Estimated by a model fitted to DFT

crystal	method	remark	work of separation [J m-2]
cubic chromium (100)/hexagonal titanium (0001) interface	ML-r²SCAN+rVV10	-	3.56
Cu$_3$Au (111) on a sodium oxide (110) substrate	ML-r²SCAN+rVV10	this method failed a lab check: a work of adhesion's change between two substrates	1.1
tetragonal Y$_2$BiO$_2$ (103)/cubic silicon (110) interface	ML-r²SCAN+rVV10	this method failed a lab check: work of separation	1.57
cubic zinc thioaluminate (100)/tetragonal yttrium pyrogermanate (001) interface	ML-r²SCAN+rVV10	-	1.62
Fd-3m PrMg2(100) on Fm-3m MnO(100)	ML-r²SCAN+rVV10	this method failed a lab check: work of separation	1.69
Cmcm Hf3AlN(010) on Im-3m W(110)	ML-r²SCAN+rVV10	-	5.19
Pm-3m RuAl(100) on P6/mmm YGa2(0001)	ML-r²SCAN+rVV10	-	4.7
cubic barium magnesium tungstate (100)/tetragonal NdSF (001) interface	ML-r²SCAN+rVV10	-	1.16
hexagonal LaCu$_2$ (0001)/tetragonal NbRu (101) interface	ML-r²SCAN+rVV10	-	3.36
rhombohedral nickel carbide (10$\bar{1}$4)/monoclinic lutetium niobate (110) interface	ML-r²SCAN+rVV10	this method failed a lab check: work of separation	1.47
tetragonal Nb$_5$Se$_4$ (110)/hexagonal CaIn$_2$P$_2$ (0001) interface	ML-r²SCAN+rVV10	this method failed a lab check: work of separation	1.2
cubic vanadium (100)/cubic hafnium dodecaboride (110) interface	ML-r²SCAN+rVV10	-	6.9
hexagonal nickel nitride (0001)/trigonal platinum ditelluride (0001) interface	ML-r²SCAN+rVV10	-	2.06
cubic ScRh$_3$ (111)/tetragonal AgLaOS (001) interface	ML-r²SCAN+rVV10	this method failed a lab check: work of separation	2.05
hexagonal titanium monoselenide (10$\bar{1}$0)/tetragonal calcium peroxide (001) interface	ML-r²SCAN+rVV10	this method failed a lab check: work of separation	0.41
hexagonal cobalt (0001)/cubic TaRuSb (110) interface	ML-r²SCAN+rVV10	this method failed a lab check: work of separation	3.81
P6222 TaGe2(10-10) on P-6m2 ZrTe(11-20)	ML-r²SCAN+rVV10	-	2.15
cubic ZrRu (100)/cubic palladium (111) interface	ML-r²SCAN+rVV10	-	5.14
Fd-3m LuIr2(111) on I4/mmm TiGa3(001)	ML-r²SCAN+rVV10	-	4.22
cubic niobium (100)/tetragonal molybdenum dioxide (100) interface	ML-r²SCAN+rVV10	-	3.01
hexagonal La$_{10}$Si$_8$O$_3$ (10$\bar{1}$0)/tetragonal ruthenium dioxide (101) interface	ML-r²SCAN+rVV10	-	3.15
cubic erbium arsenide (100)/cubic ruthenium disulfide (100) interface	ML-r²SCAN+rVV10	this method failed a lab check: work of separation	1.54
cubic tantalum nitride (100)/tetragonal barium hydride iodide (001) interface	ML-r²SCAN+rVV10	this method failed a lab check: work of separation	0.35
cubic Co$_2$MnSi (110)/orthorhombic zirconium disilicide (021) interface	ML-r²SCAN+rVV10	-	3.3